Surrogate-model predictions

At the ML-r2SCAN+rVV10 level, NiSi(011) (Pnma)/SnO(001) (P4/nmm) (remark: this method failed a lab check: work of separation) shows a W_sep of 0.7 J/m^2.
According to ML-r2SCAN+rVV10, Y(0001) on Ti-ended Ti2SC(0001) (211 MAX structure) (remark: this method has passed no lab check, and failed one on pairs that react) has a W_sep of 2.9 J/m^2.
At the ML-r2SCAN+rVV10 level, ScPt3(110) (Pm-3m)/Nb3S4(11-20) (P63/m) shows a W_sep of 2.1 J/m^2.
At the ML-r2SCAN+rVV10 level, Ta(110) deposited on TaN-terminated TaN(0001) (ε-TaN structure) (remark: this method has passed no lab check, and failed one on pairs that react) shows a W_sep of 4.4 J/m^2.
According to ML-r2SCAN+rVV10, HfGeTe4(010) (Cmc21)/Sr2PdO3(001) (Immm) has a W_sep of 0.3 J/m^2.
At the ML-r2SCAN+rVV10 level, BaZnO2(01-12) (P3121)/CaSe(100) (Fm-3m) shows a W_sep of 1.2 J/m^2.
At the ML-r2SCAN+rVV10 level, LiBr(100) (Fm-3m)/CaCN2(01-12) (R-3m) shows a W_sep of 0.4 J/m^2.
At the ML-r2SCAN+rVV10 level, P42/mnm MgSb2O6(100) on Fm-3m NaBr(100) shows a W_sep of 0.4 J/m^2.